crystal & space group & case & theory & remark & result \\
\hline
Ni7Te10 & P-1 & - & ML-r²SCAN+rVV10 & - & energy of formation -0.18 eV/atom \\
Sc6IrAg5 & Cmmm & - & ML-r2SCAN meta-GGA & - & plasma frequency 4.14 eV \\
SrCa3Se4 & Cmmm & (001) surface & ML-r²SCAN+rVV10 & - & ionization energy 4.93 eV \\
bilayer AcCl3 & - & - & ML-r²SCAN+rVV10 & this method failed a lab check & work of separation 0.290 J/m² \\
Li2BiSbSe4 & P21/m & temperature: 300 & ML-r²SCAN+rVV10 & - & mean lattice thermal conductivity with one isotope of each element at 300 K by the Boltzmann equation in r2SCAN 1.11 W/(m K) \\
TaNbSi(10-10) slab & P-62m & - & ML-r2SCAN meta-GGA & - & surface energy 2.69 J/m2 \\
glassy Zr–In–Hf–O (19.9 at.% Zr, 9.1 at.% In, 5.9 at.% Hf and 65.2 at.% O) & - & - & ML-r²SCAN with HSE06's shift & a learned potential made the glass; this method failed a lab check & predicted Tauc gap 4.63 eV \\
pyrochlore gadolinium hafnate & - & N_O, at the defect's most favorable μ limit & ML-r²SCAN with HSE06 band edges & further charges may be stable & formation energy with Fermi level in mid gap 1.28 eV \\